Output of a DFT surrogate for possibly hypothetical materials.

PbHf0.75Zr0.25O3/KTaO3 heterojunction (substrate: SrHfO3(001)) | an ML model of a dielectric-dependent hybrid+SOC (remark: this method failed a lab check) | conduction band offset E_c(KTaO3) − E_c(PbZr0.25Hf0.75O3): -0.59 eV
SrTi0.5Zr0.5O3/BiInO3 heterojunction (substrate: Ba0.5Pb0.5TiO3(001)) | an ML model of a dielectric-dependent hybrid+SOC (remark: this method failed a lab check) | conduction band offset E_c(BiInO3) − E_c(SrZr0.5Ti0.5O3): -0.02 eV
Ag0.5K0.5NbO3/KTaO3 heterojunction (substrate: Ba0.5Sr0.5HfO3(001)) | an ML model of a dielectric-dependent hybrid+SOC (remark: this method failed a lab check) | conduction band offset E_c(KTaO3) − E_c(K0.5Ag0.5NbO3): 0.57 eV
BaTiO3/Sr0.5Ba0.5TiO3 heterojunction (substrate: SrTiO3(001)) | an ML model of a dielectric-dependent hybrid+SOC (remark: this method failed a lab check) | conduction band offset E_c(Ba0.5Sr0.5TiO3) − E_c(BaTiO3): 0.02 eV
PbTi0.25Zr0.75O3/BiLuO3 heterojunction (substrate: PbZr0.75Ti0.25O3(001)) | an ML model of a dielectric-dependent hybrid+SOC (remark: this method failed a lab check) | conduction band offset E_c(BiLuO3) − E_c(PbZr0.75Ti0.25O3): 0.60 eV
β-Al1.25In0.5Ga0.25O3/β-Al0.75In0.5Ga0.75O3 heterojunction (substrate: β-AlGaO3(010)) | an ML model of a dielectric-dependent hybrid+SOC (remark: this method failed a lab check) | conduction band offset E_c(β-Al0.75In0.5Ga0.75O3) − E_c(β-Al1.25In0.5Ga0.25O3): -0.47 eV
KTaO3/Pb0.5Ca0.5HfO3 heterojunction (substrate: SrTiO3(001)) | an ML model of a dielectric-dependent hybrid+SOC (remark: this method failed a lab check) | conduction band offset E_c(Ca0.5Pb0.5HfO3) − E_c(KTaO3): 1.79 eV
K0.5Ag0.5TaO3/BaSnO3 on SrTiO3(001) | an ML model of a dielectric-dependent hybrid+SOC (remark: this method failed a lab check) | conduction band offset E_c(BaSnO3) − E_c(K0.5Ag0.5TaO3): -0.47 eV